Compound  Space group  Functional  Result
AuGa2Y8  C2/m, monoclinic  ML-r2SCAN meta-GGA  longitudinal sound velocity 3.83 km s⁻¹
ScWN3  P21/m  ML-r2SCAN meta-GGA  E_coh 6.36 eV/atom
Zr2Ta2N3  C2/m, monoclinic  ML-r2SCAN meta-GGA  DOS(E_F) 0.368 per eV per atom
YPtF6  P-1, triclinic  ML-r2SCAN meta-GGA  dE_g/dP -14 meV/GPa